Properties predicted by machine learning for known or invented materials.

triclinic C4Li9MgCl2N3O11 in #2; ML-r2SCAN+rVV10 shifted to the HSE06 gap; direct-transition absorption onset at α = 10 × 10⁴ cm⁻¹ 6.16 eV
orthorhombic Na3MnF6 in #62; ML-r2SCAN+U; vibrational free energy at 600 K -99 meV/atom